Surrogate-model predictions for known or invented materials (not simulated directly)

We ran ML-HSE on orthorhombic NaBi<sub>3</sub>Se<sub>4</sub>Br<sub>2</sub> in Amm2, no. 38 and found that its predicted band gap is 1.60 eV.

We ran ML-HSE on monoclinic Ba<sub>9</sub>BiV<sub>5</sub>O<sub>24</sub> in Cm, no. 8 and found that its predicted band gap is 3.98 eV.

When monoclinic YGeNbO<sub>6</sub> in P2<sub>1</sub>/c, no. 14 is calculated with ML-HSE, the predicted band gap is 5.05 eV.

We ran ML-HSE on monoclinic TlAgZn<sub>14</sub>S<sub>16</sub> in Cm, no. 8 and found that its predicted band gap is 1.81 eV.

We ran ML-HSE on monoclinic SnH<sub>5</sub>C<sub>2</sub>VO<sub>3</sub> in Cc, no. 9 and found that its predicted band gap is 3.62 eV.

When cubic TiNiCoGa in F-43m, no. 216 is calculated with ML-HSE, the predicted band gap is 0.00 eV.

We ran ML-HSE on rhombohedral TlRhGeSeS<sub>3</sub> in R-3, no. 148 and found that its predicted band gap is 1.68 eV.

We ran ML-HSE on TcGa31Sb8As24 in R3m and found that its predicted band gap is 0.70 eV.

When cubic Ca<sub>3</sub>Sm<sub>2</sub>Ti<sub>3</sub>O<sub>12</sub> in Ia-3d, no. 230 is calculated with ML-HSE (remark: 4f levels left out), the predicted band gap is 5.55 eV.

We ran ML-HSE on triclinic Zr<sub>4</sub>Mo<sub>7</sub>TeO<sub>32</sub> in P1, no. 1 and found that its predicted band gap is 4.18 eV.

We ran ML-HSE on orthorhombic Ni<sub>6</sub>AlMn in Amm2, no. 38 and found that its predicted band gap is 0.00 eV.

When monoclinic Sr<sub>3</sub>GeSe<sub>2</sub>S<sub>2</sub> in Cm, no. 8 is calculated with ML-HSE, the predicted band gap is 1.69 eV.